ML estimates for possibly hypothetical materials (not simulated directly)

crystal; method; remark; total dielectric constant (electronic + ionic)
amorphous Mo89P6Ba5 oxide; ML-r2SCAN; a learned potential made the glass; 12.8